compound	symmetry	case	theory	remark	result
MgZnSeTe	P3m1	(11-20) surface	ML-r2SCAN+rVV10	-	valence band maximum below the vacuum level 5.78 eV
PdMo5V6	Immm	-	ML-DFT-r2SCAN	-	plasma energy ħω_p 4.39 eV
amorphous LaSiScOxNy (La:Si:Sc = 40:32:28, O:N = 77:23)	-	-	ML-DFT-r2SCAN	a learned potential made the glass	predicted Eg including tail states 3.16 eV
Nb2O5 (100) [C2/c] with a BP (110) [F-43m] overlayer	-	-	ML-r2SCAN+rVV10 with HSE06 band edges	-	barrier height for holes going from BP to Nb2O5 2.97 eV